Estimated by a model fitted to DFT

According to ML-estimated r²SCAN+rVV10, an YAg (110)/LaOF (100) stack (remark: this method failed a lab check: work of separation) has an ideal work of separation of 1.2 J/m². At the ML-estimated r²SCAN+rVV10 level, a ZrTe (10-11)/MgH2 (110) stack (remark: this method failed a lab check: work of separation) shows an ideal work of separation of 1.5 J/m². According to ML-estimated r²SCAN+rVV10, a Mo3Ge (111)/Bi2Se3 (0001) stack (remark: this method failed a lab check: work of separation) has an ideal work of separation of 2.3 J/m². At the ML-estimated r²SCAN+rVV10 level, Ir(111) on Sn-ended Ti2SnC(0001) (211 MAX structure) (remark: this method has passed no lab check, and failed one on pairs that react) shows an ideal work of separation of 3.7 J/m². According to ML-estimated r²SCAN+rVV10, a TiC (100)/MoSi2 (110) stack has an ideal work of separation of 2.8 J/m². At the ML-estimated r²SCAN+rVV10 level, a Ti (10-11)/NbAu2 (10-10) stack shows an ideal work of separation of 5 J/m². At the ML-estimated r²SCAN+rVV10 level, a SrMg (100)/InN (11-20) stack (remark: this method failed a lab check: work of separation) shows an ideal work of separation of 2.5 J/m². According to ML-estimated r²SCAN+rVV10, a LaZn (100)/TiN (100) stack has an ideal work of separation of 1.7 J/m².